Machine-learning estimates:

Q: What does ML-r2SCAN+rVV10 give for MnCuZnP2 in Cm?
A: The cohesive energy is 3.57 eV/atom.

Q: What does ML-DFT-r2SCAN give for trigonal YAgZrTe4 in #149?
A: The distance to the next conduction band is 0.23 eV.

Task: estimate the ML-DFT-r2SCAN result for orthorhombic Ca3GaGe3 in #44.
Answer: sunlight absorbed by an opaque piece 56.1 %

Task: estimate the ML-DFT-r2SCAN result for hexagonal TaSc2B6 in #191.
Answer: sunlight absorbed by an opaque piece 49.2 %

Q: What does ML-r2SCAN+rVV10 shifted to the HSE06 gap give for Y3Mg2Sn2BiO12 in R3m?
A: The refractive index at 589 nm is 2.08.

Q: What does ML-r2SCAN+rVV10 give for Ge12H24CoN18O10 in P-1?
A: The distance to the next valence band of its spin is 0.071 eV.

Q: What does ML-DFT-r2SCAN give for trigonal NbZn2Al in #156?
A: The vibrational free energy (600 K) is -131 meV/atom.

Task: estimate the ML-DFT-r2SCAN result for Pd3W2Al18 in Fd-3m.
Answer: Debye temperature 500 K

Q: What does ML-r2SCAN+rVV10 with HSE06 band edges give for F-43m TiPtGe(110) on P-4m2 AlInAs2(112) [zincblende (110)]?
A: The conduction offset (film less substrate) is 0.58 eV.

Q: What does ML-DFT-r2SCAN give for orthorhombic AgHg6AlTe2S6 in #42?
A: The cohesive energy is 2.31 eV/atom.

Q: What does ML-DFT-r2SCAN give for RhMg2Pt3 in P4/mmm?
A: The colour CIELAB (L*) is 84.9.

Task: estimate the ML-r2SCAN+rVV10 result for β-BaCu4S3 (011) with a cubic RuAl (100) overlayer.
Answer: shortest distance across 2.27 Å

Q: What does ML-r2SCAN shifted to the HSE06 gap give for orthorhombic CuZr2O5 in #19?
A: The onset of direct absorption at 10 per μm is 4.17 eV.

Task: estimate the ML-r2SCAN shifted to the HSE06 gap result for orthorhombic NaZnCuGeS4 in #31.
Answer: refractive index at long wavelengths 2.33

Q: What does ML-DFT-r2SCAN give for hexagonal LaIr2In9 in #191?
A: The interband ε2 (1.5 eV) is 41.6.

Task: estimate the ML-DFT-r2SCAN result for hexagonal Hf4SiC2P in #187.
Answer: interband ε2 (1.25 eV) 24.9

Q: What does ML-DFT-r2SCAN give for Hf2Zr2ScNbN6 in I-4?
A: The reflectance (650 nm) is 81.3 %.

Q: What does ML-r2SCAN + SOC give for monoclinic Pb12H14O7 in #4?
A: The valence spin splitting is 11.21 meV.

Q: What does ML-r2SCAN+rVV10, against HSE06's band edges give for Ta substituting for In in cubic In3AlAs4 in #215?
A: The defect's deepest level, from the nearer band edge is 0.305 eV.

Task: estimate the ML-DFT-r2SCAN result for Ca24Mg15Ga5Co3Cu in R3m.
Answer: permittivity at 633 nm (ε2) 9.8

Q: What does ML-r2SCAN+rVV10 shifted to the HSE06 gap give for monoclinic C10H22Br2CuAs2 in #5?
A: The Abbe number is 26.9.

Q: What does ML-r2SCAN+U+rVV10 shifted to the HSE06 gap give for AgNpS4 in C2/c?
A: The onset of direct absorption at 1 per μm is 1.32 eV.

Task: estimate the ML-r2SCAN+rVV10 result for hexagonal MnAs (10-10) with a C49 ZrSi2 (001) overlayer.
Answer: shortest distance across 2.35 Å

Q: What does ML-r2SCAN with HSE06 band edges give for interstitial Nb in GdNbO4 in C2/c (in the growth that favours it most) (remark: further charges may be stable)?
A: The formation energy with Fermi level at valence band top (charge 0) is 3.23 eV.